Estimates for ideal, clean interfaces

[ML-r2SCAN+rVV10] cubic Cu3Au (100) on trigonal V6C5 (0001): W_sep = 4.3 J/m^2
[ML-r2SCAN+rVV10] Ir (111)–Ti5Si3 (10−10) (Mn5Si3 structure) interface (remark: this method has passed no lab check, and failed one on pairs that react): W_sep = 5.5 J/m^2
[ML-r2SCAN+rVV10] orthorhombic SrRuO3 (010) on tetragonal Zr3Ge (100): W_sep = 5.2 J/m^2
[ML-r2SCAN+rVV10] cubic Nb3Sn (100) on cubic CdS (100) (remark: this method failed a lab check: work of separation): W_sep = 2.1 J/m^2
[ML-r2SCAN+rVV10] Ga (010)–HfO2 (101) (tetragonal zirconia structure) interface (remark: this method failed a lab check: a work of adhesion's change between two substrates): W_sep = 0.7 J/m^2
[ML-r2SCAN+rVV10] cubic HfRu (110) on rhombohedral CaCN2 (01-12) (remark: this method failed a lab check: work of separation): W_sep = 1.2 J/m^2
[ML-r2SCAN+rVV10] orthorhombic perovskite NaMgF3 (001) on tetragonal Ga2AsP (112) [zincblende (110)]: W_sep = 0.8 J/m^2
[ML-r2SCAN+rVV10] L10 NbIr (100) on orthorhombic Ta3S2 (010): W_sep = 2.5 J/m^2
[ML-r2SCAN+rVV10] hexagonal MgB2 (10-10) on InSe (0001) [P63/mmc] (remark: this method failed a lab check: work of separation): W_sep = 1 J/m^2
[ML-r2SCAN+rVV10] tetragonal Ti3Ge (110) on monoclinic Te2O5 (001) (remark: this method failed a lab check: work of separation): W_sep = 3.4 J/m^2
[ML-r2SCAN+rVV10] pyrite-type CuS2 (110) on tetragonal Ba2Nb5O9 (001): W_sep = 1.6 J/m^2
[ML-r2SCAN+rVV10] hexagonal Nb2AlC (0001) on rhombohedral RbDyO2 (0001) (remark: this method failed a lab check: work of separation): W_sep = 0.5 J/m^2
[ML-r2SCAN+rVV10] Pm-3m Sr3BiN(110) on R-3m B6P(10-11): W_sep = 1.3 J/m^2
[ML-r2SCAN+rVV10] Pnma SrRuO3(010) on Fm-3m PrN(100) (remark: this method failed a lab check: work of separation): W_sep = 2.8 J/m^2
[ML-r2SCAN+rVV10] orthorhombic BaAg2 (011) on D0a TaNi3 (010): W_sep = 2.5 J/m^2
[ML-r2SCAN+rVV10] tetragonal CuMnAs (001) on Chevrel-phase Mo3Te4 (11-20): W_sep = 1.5 J/m^2